rhombohedral lanthanum tungsten nitride, 300 K
functional: ML-r2SCAN
median heat-carrier speed: 2.96 km/s

CdSnAsP (space group I212121, orthorhombic)
functional: ML-r²SCAN+rVV10 and r²SCAN
mean polar LO phonon energy: 31.3 meV